Estimates for ideal, clean interfaces

Crystal, Functional, Work of separation [J/m2]
CrB4(001) (Pnnm) on Mn2Au(110) (I4/mmm), estimated r2SCAN+rVV10, 3.5